Estimates, from a fitted model

# ML-estimated band gap [eV]; ML-estimated average atomic volume [Å³]; ML-estimated melting temperature T_m [kelvins]; ML-estimated highest zone-center phonon frequency [THz]
Fe1 Gd2 Mo1 O6: 0.69 12.2 1900 20
Cu1.2Zn0.8O [Pn-3m]: 2.0 12.3 1400 16
As2 Mg1 Sn1: 1.1 27 1100 9.0
Au1 Cl5 Hg7 S6 [No. 2]: 2.3 25 750 12
LiI0.5P0.5O3: 4.7 12.1 860 34
Na2Cd3PtBr10: 2.6 29 700 6.9
TaAgAs4O13: 3.4 14.3 1200 30
Si0.94Ge0.06O2: 8.1 12.8 1400 36